Surrogate-model predictions for known or invented materials

ML-r2SCAN run on monoclinic IrCu2Zn2 [C2/c, monoclinic] finished: predicted bandgap energy = 0.00 eV
ML-r2SCAN run on Ru3Zn [C2/m] finished: predicted bandgap energy = 0.00 eV
ML-r2SCAN run on orthorhombic NbF2 [Pnma, orthorhombic] finished: predicted bandgap energy = 0.98 eV
ML-r²SCAN+U run on monoclinic CuMn2AlO6 [C2/c, monoclinic] finished: predicted bandgap energy = 0.64 eV